Machine-learning estimates, not calculations

compound, theory, remark, result
cubic NbC(100)/tetragonal PrOCl(001) interface, surrogate r2SCAN+rVV10, this method failed a lab check: work of separation, separation work 0.4 J/m2
orthorhombic SiSe₂(100)/trigonal Er₂O₂Se(01-11) interface, surrogate r2SCAN+rVV10, -, separation work 0.23 J/m2
tetragonal YSi₂(001)/tetragonal NbAs(001) interface, surrogate r2SCAN+rVV10, -, separation work 3.66 J/m2
CuPd(110) on top of wurtzite-structured AlN(11−20), surrogate r2SCAN+rVV10, this method failed its lab check, ideal work of separation (W_sep) 2.2 J/m2
orthorhombic LaFeO₃(100)/orthorhombic YScO₃(100) interface, surrogate r2SCAN+rVV10, -, separation work 3.08 J/m2
Ca(111) on top of molybdite-structured MoO₃(100), surrogate r2SCAN+rVV10, this method failed a lab check: a work of adhesion's change between two substrates, ideal work of separation (W_sep) 4.07 J/m2
tetragonal MgAs₄(100)/cubic ZnSe(110) interface, surrogate r2SCAN+rVV10, -, separation work 0.54 J/m2
monoclinic Zn₂V₂O₇(110)/cubic CaF₂(111) interface, surrogate r2SCAN+rVV10, -, separation work 0.71 J/m2